Rough figures, taken from calculations and perturbed at random

| crystal | symmetry | system | method | result |
|---|---|---|---|---|
| 4H-SiC | P63mc | Be on Si's site next to Mg on Si's site | approximate HSE06 hybrid DFT | binding energy (positive if they attract) (Be_Si(-1) + Mg_Si(0) → Be_Si–Mg_Si(-1)) 0.29 eV |
| monoclinic ZrO2 | P21/c | La-on-Zr substitution paired with a Ca-on-Zr substitution | approximate HSE06 hybrid DFT | binding energy (positive if they attract) (Ca_Zr(-2) + La_Zr(-1) → Ca_Zr–La_Zr(-3)) -0.36 eV |